Estimated by a model fitted to DFT

With ML-predicted r2SCAN, we obtain for mobile interstitial N in Co (hcp) a migration barrier of 1.07 eV.

With ML-estimated HSE06, we obtain for diffusing S interstitials in the +1 charge state in SiGe (ordered zinc-blende) an activation energy for migration of 1.44 eV.

Calculations on the Re_Mg-V_Mg pair in the -2 charge state in rock-salt MgO with ML-predicted r2SCAN yield a kinetic barrier to long-range diffusion of 2.88 eV.

With ML-predicted r2SCAN, we obtain for interstitial Y in the +3 charge state in 4H-SiC an energy barrier for diffusion (excluding formation) of 2.44 eV.

With surrogate r2SCAN, we obtain for interstitial Sn carrying total charge 0 in orthorhombic YF3 a hopping barrier for long-range diffusion of 0.8 eV.

With ML-predicted r2SCAN, we obtain for the 0 state of the Ta interstitial in Ge (diamond-cubic) an activation energy for migration of 1.77 eV.

With ML-HSE06, we obtain for Br migration by the interstitial mechanism in Y3Al5O12 in Ia-3d (garnet, charge +1) a migration barrier of 1.14 eV.

Calculations on Mn in interstitial configuration in charge state +2 in litharge-type SnO with ML-HSE06 yield an activation energy for migration of 0.63 eV.

With ML-r2SCAN, we obtain for the +1 state of the Sb interstitial in BeO in P63mc (wurtzite) an activation energy for migration of 1.41 eV.

Calculations on C_int carrying total charge +2 in β-Si3N4 with ML-HSE06 yield a kinetic barrier to long-range diffusion of 1.07 eV.

With ML-r2SCAN, we obtain for the Ti_Si–V_Si complex in CoSi2 (fluorite-type) a migration barrier of 1.96 eV.

With estimated r2SCAN, we obtain for interstitially diffusing Sr with charge +2 in C (diamond-cubic) a long-range migration barrier of 2.76 eV.